# A fitted model's guesses for materials that may not exist

ML-r²SCAN with HSE06's shift run on glassy Ge0.7Pb0.3O1.7 (remark: a learned potential made the glass; this method failed a lab check) finished: estimated Tauc gap = 4.05 eV